formula, symmetry, functional, E-modulus [GPa]
La3ScAlN5, Aea2, ML-r2SCAN meta-GGA, 171
AlCuGa2La, #119, ML-r2SCAN meta-GGA, 142
ClSeTi, #59, ML-r2SCAN+D4, 53
Cu3HfO11Ta3, #15, ML-r2SCAN meta-GGA, 145
AlO6Sb3, #36, ML-r2SCAN meta-GGA, 49
In4PdSe8Tl2, #15, ML-r2SCAN+rVV10, 39
Mg2O7Pa, #205, ML-r2SCAN meta-GGA, 110
Al14As2P25Sc2, #25, ML-r2SCAN meta-GGA, 111
HfNa6Rb2Te12Th3, #2, ML-r2SCAN meta-GGA, 30
AcGaRu, #129, ML-r2SCAN meta-GGA, 60
As4Ba3Hg2Mn4, #164, ML-r2SCAN meta-GGA, 54
BNi2Pt6, #47, ML-r2SCAN meta-GGA, 156
Ga4NSb3, #215, ML-GGA-PBEsol, 80
IrMo2Ti3, #65, ML-r2SCAN meta-GGA, 173
In3S3Sb, #214, ML-r2SCAN+rVV10, 51
La3N4Sc, #13, ML-r2SCAN meta-GGA, 173
ScZnAl, C2/m, ML-r2SCAN meta-GGA, 151
Mn2O14P4Sr, #2, ML-r2SCAN+U, 101
La2Mg3Ni, #62, ML-r2SCAN meta-GGA, 46
Co2ScSi2, #139, ML-r2SCAN meta-GGA, 267
Pt6MgBi5, P-62m, ML-r2SCAN meta-GGA, 67
O12P4W, #12, ML-r2SCAN+U, 64
PuRa2S6, #137, ML-r2SCAN+rVV10, 53
AuBaO2, #194, ML-r2SCAN+rVV10, 35